Values estimated by a neural network (not calculations).

ML-r²SCAN+rVV10 run on Cu4HgCl7 (space group C2/m, #12) finished: Drude plasma energy ħΩ_p = 1.25 eV
ML-r²SCAN+rVV10 with HSE06 band edges run on CaTiO3 (001) (Pnma) grown on GeTe (11-20) (R3m) finished: valence-band offset (CaTiO3 minus GeTe) = -3.66 eV
ML-r²SCAN run on WPd2 (space group P63/mmc, #194), (10-10) surface finished: workfunction = 4.89 eV
ML-r²SCAN+rVV10 with HSE06 band edges run on KHgF3 (100) (Pm-3m) grown on ZrO2 (110) (P21/c) finished: valence-band offset (KHgF3 minus ZrO2) = -0.14 eV
ML-r²SCAN with HSE06 band edges run on Mg deposited on α-Ga2O3 (11-20) (remark: this method failed a lab check) finished: electron Schottky barrier = 0.08 eV
ML-HSE06 + SOC run on ZnSe/In0.875Ga0.125As0.125P0.875 interface (substrate: InP(110)) (remark: this method failed a lab check) finished: valence-band offset (ZnSe minus In0.875Ga0.125As0.125P0.875) = -0.42 eV
ML-r²SCAN with HSE06's shift run on Ge17P28S55 glass (at.%) (remark: a learned potential made the glass; this method failed a lab check) finished: estimated band gap energy by the Tauc method = 2.22 eV
ML-r²SCAN run on a-HfO2–crystalline Ta3HfN4 interface (remark: a learned potential made the glass; this method failed a lab check) finished: effective work function = 4.45 eV
ML-r²SCAN+U run on Na2AcSb3O10 (space group P23, #195) finished: K0 = 118 GPa
ML-r²SCAN run on LaAgO2(O2) (space group P21/m, #11) finished: estimated energy band gap = 0.94 eV
ML-r²SCAN run on Ta (space group P63/mmc, #194), isolated Ge impurity finished: solution enthalpy referenced to the pure solute element = -0.77 eV
an ML model of a learned potential run on amorphous As85Y15 oxide finished: ρ = 3.76 g/cm³
ML-r²SCAN run on La4Co3Ge16 (space group P4/mmm, #123) finished: Drude plasma energy ħΩ_p = 2.60 eV
ML-r²SCAN+U run on KMnF4 (space group P21/c) finished: hole mass = 4.9 mₑ
an ML model of a dielectric-dependent hybrid + SOC run on SrZrO3/KTaO3 interface (substrate: SrTiO3(001)) (remark: this method failed a lab check) finished: conduction-band offset (KTaO3 minus SrZrO3) = -1.94 eV
ML-HSE run on MgSn2F8 (space group P-3) finished: estimated energy band gap = 4.96 eV